Surrogate-model predictions

- sapphire (Al2O3), substitutional Be impurity at the Al site neighboring a substitutional Nb impurity at the Al site (Be_Al–Nb_Al): surrogate HSE06 hybrid DFT pairing energy ((Be_Al–Nb_Al)× formed from Be_Al′ + Nb_Al•, positive means attraction) 0.75 eV
- rhombohedral perovskite LaAlO3, substitutional Ga impurity at the Al site neighboring a substitutional Mg impurity at the Al site (Ga_Al–Mg_Al): surrogate HSE06 hybrid DFT pairing energy ((Ga_Al–Mg_Al)× formed from Ga_Al× + Mg_Al×, positive means attraction) 0.12 eV
- h-BN (space group P63/mmc, hexagonal), substitutional Ge impurity at the B site neighboring a substitutional Hf impurity at the B site (Ge_B–Hf_B): ML-HSE06 hybrid DFT pairing energy (neutral defects, positive means attraction) 2.25 eV
- bixbyite In2O3 (space group Ia-3), S on O's site next to Si on In's site: ML-estimated HSE06 hybrid DFT pairing energy (neutral defects, positive means attraction) 0.58 eV
- hexagonal GaN, Ni at an interstitial site neighboring vanadium at an interstitial site: estimated HSE06 hybrid DFT pairing energy (EF = Ev + Eg/2, positive means attraction) 0.17 eV
- ordered Hf0.5Zr0.5O2 (space group Pc, monoclinic), substitutional Si impurity at the Zr site neighboring H at an interstitial site (Si_Zr–H_i), ordered alloy structure: ML-HSE06 hybrid DFT pairing energy ((Si_Zr–H_i)• formed from Si_Zr× + H_i•, positive means attraction) 0.76 eV
- 2H-MoS2 (space group P63/mmc), Br on S's site next to Lu on Mo's site: ML-predicted HSE06 hybrid DFT pairing energy (n-type limit, EF = Ec, positive means attraction) 0.55 eV
- zinc-blende GaP (space group F-43m, cubic), substitutional C impurity at the Ga site neighboring a substitutional Na impurity at the Ga site (C_Ga–Na_Ga): ML-estimated HSE06 hybrid DFT pairing energy ((C_Ga–Na_Ga)′′ formed from C_Ga× + Na_Ga′′, positive means attraction) 0.67 eV
- alpha-quartz SiO2 (space group P3221, trigonal), substitutional P impurity at the Si site neighboring Cu at an interstitial site (P_Si–Cu_i): ML-HSE06 hybrid DFT pairing energy ((P_Si–Cu_i)•• formed from P_Si• + Cu_i•, positive means attraction) -1.29 eV
- beta-Ga2O3 (space group C2/m), Hf on Ga's site next to interstitial Cr: ML-HSE06 hybrid DFT pairing energy (EF = Ev + Eg/2, positive means attraction) -0.83 eV
- polar orthorhombic HfO2 (space group Pca21, orthorhombic), substitutional Lu impurity at the Hf site neighboring a substitutional Mg impurity at the Hf site (Lu_Hf–Mg_Hf): estimated HSE06 hybrid DFT pairing energy (neutral defects, positive means attraction) 1.04 eV
- 4H-SiC (space group P63mc), Cl on C's site next to interstitial K: estimated HSE06 hybrid DFT pairing energy (neutral defects, positive means attraction) 1.46 eV